Task: estimate the ML-r2SCAN result for Tb3Al4CuSi3Te9 (I-4).
Answer: hole mass 0.92 m_e

Q: What does ML-r²SCAN+rVV10 give for C28H36O2Te4Si2 (P-1, no. 2)?
A: The hole mass is 4.9 m_e.

Q: What does ML-r²SCAN+U give for Cu3Cr3Te2O16 (P1, no. 1)?
A: The hole mass is 6.9 m_e.

Q: What does ML-r2SCAN give for YScPa2O8 (P4/mmm, no. 123)?
A: The hole mass is 1.28 m_e.

Q: What does ML-r²SCAN+rVV10 give for C14H10Br4O6S (P-1, no. 2)?
A: The hole mass is 7.0 m_e.

Task: estimate the ML-r²SCAN+U result for VCoAsRhO6 (P-1, no. 2).
Answer: hole mass 4.9 m_e

Q: What does ML-r2SCAN give for GdIrO3 (R-3, no. 148)?
A: The hole mass is 2.89 m_e.

Task: estimate the ML-r2SCAN result for PaTa2B3O12 (Fddd).
Answer: hole mass 2.22 m_e

Task: estimate the ML-r²SCAN+rVV10 result for FrLaSe2 (R-3m, no. 166).
Answer: hole mass 1.19 m_e

Task: estimate the ML-r²SCAN+rVV10 result for Re3I2Br6Cl4 (R-3m, no. 166).
Answer: hole mass 6.3 m_e

Q: What does ML-r²SCAN+U give for AsP4N12 (P21)?
A: The hole mass is 6.8 m_e.

Task: estimate the ML-r2SCAN result for LaYGa2O6 (Ibca).
Answer: hole mass 2.94 m_e